ML estimates.

When Mn3Te4As5 (space group #216) is calculated with ML-HSE06+D3, the static permittivity is 21.7.